At the ML-r²SCAN level, Al2SnS4F2 (Pnma, No. 62) shows a vibrational free energy at 50 K of 50.8 meV/atom.
According to ML-r²SCAN, Be8Zn3Ge11SbAs6P15 (Cc, No. 9) has a vibrational free energy at 50 K of 51.8 meV/atom.
According to ML-r²SCAN, SrCu(SeO4)2 (P-1) has a vibrational free energy at 50 K of 70.0 meV/atom.
According to ML-r²SCAN, Na2Se2O7 (P-1, No. 2) has a vibrational free energy at 50 K of 68.4 meV/atom.
At the ML-r²SCAN level, FeAsO4 (Pm-3n, No. 223) shows a vibrational free energy at 50 K of 74.4 meV/atom.
According to ML-r²SCAN+rVV10, Mg15Bi (Pmn2_1, No. 31) has a vibrational free energy at 50 K of 31.1 meV/atom.
At the ML-r²SCAN+rVV10 level, BaZrVSe6 (P-3m1) shows a vibrational free energy at 50 K of 23.8 meV/atom.
At the ML-r²SCAN level, Rb3BeH5 (I4/mcm, No. 140) shows a vibrational free energy at 50 K of 98.7 meV/atom.
According to ML-r²SCAN, Ta2Co2AlSb (I-42d, No. 122) has a vibrational free energy at 50 K of 39.3 meV/atom.
According to ML-r²SCAN, Ag2MgSiSe3O (Cm) has a vibrational free energy at 50 K of 37.2 meV/atom.
At the ML-r²SCAN+rVV10 level, CuGa2F12 (P-1, No. 2) shows a vibrational free energy at 50 K of 57.3 meV/atom.
At the ML-r²SCAN level, Rb3Y2(AsO4)3 (Ia-3d, No. 230) shows a vibrational free energy at 50 K of 63.2 meV/atom.
At the ML-r²SCAN+rVV10 level, BaLaFeTe3 (Pnma, No. 62) shows a vibrational free energy at 50 K of 17.0 meV/atom.
At the ML-r²SCAN+rVV10 level, Rb3Nb2F9 (P6_3/mmc, No. 194) shows a vibrational free energy at 50 K of 41.5 meV/atom.
According to ML-r²SCAN, Sr3ScP3 (P2_1/c, No. 14) has a vibrational free energy at 50 K of 31.4 meV/atom.
According to ML-r²SCAN, SrBiGaO4 (P21/m) has a vibrational free energy at 50 K of 54.4 meV/atom.
At the ML-r²SCAN level, HgTiO3 (Cmcm, No. 63) shows a vibrational free energy at 50 K of 58.0 meV/atom.
According to ML-r²SCAN, Na2MoPu4O12 (C2/c, No. 15) has a vibrational free energy at 50 K of 56.6 meV/atom.
At the ML-r²SCAN level, MgZrTaCuS6 (Cmc2_1, No. 36) shows a vibrational free energy at 50 K of 40.2 meV/atom.
According to ML-r²SCAN, Y4Rh7Ni6 (Im-3m) has a vibrational free energy at 50 K of 28.2 meV/atom.
According to ML-r²SCAN+U, Na2NiO2 (P3_212, No. 153) has a vibrational free energy at 50 K of 54.6 meV/atom.
At the ML-r²SCAN level, Ti7SnN8 (Fm-3m) shows a vibrational free energy at 50 K of 68.2 meV/atom.
According to ML-r²SCAN, Ca5Ge2P6 (Pbam, No. 55) has a vibrational free energy at 50 K of 38.0 meV/atom.
At the ML-r²SCAN+rVV10 level, NdTe2 (P2_1/c, No. 14) shows a vibrational free energy at 50 K of 16.8 meV/atom.
At the ML-r²SCAN+U level, Ca3MgFe2O8 (R-3m, No. 166) shows a vibrational free energy at 50 K of 61.7 meV/atom.
According to ML-r²SCAN+U, YBiNi2O7 (Imma, No. 74) has a vibrational free energy at 50 K of 66.4 meV/atom.
At the ML-r²SCAN+rVV10 level, C14H32Br6P2Se (P-1) shows a vibrational free energy at 50 K of 202.1 meV/atom.
According to ML-r²SCAN+rVV10, Cu2BeGeSSe3 (Cm) has a vibrational free energy at 50 K of 38.2 meV/atom.
According to ML-r²SCAN, Ca2AgSi (R3m, No. 160) has a vibrational free energy at 50 K of 27.2 meV/atom.
At the ML-r²SCAN level, BaCo2In9 (P6/mmm) shows a vibrational free energy at 50 K of 19.7 meV/atom.
According to ML-r²SCAN+U, AcYTmScO7 (P1, No. 1) has a vibrational free energy at 50 K of 58.0 meV/atom.
According to ML-r²SCAN, Sn2Cu2AsP3 (C2, No. 5) has a vibrational free energy at 50 K of 35.3 meV/atom.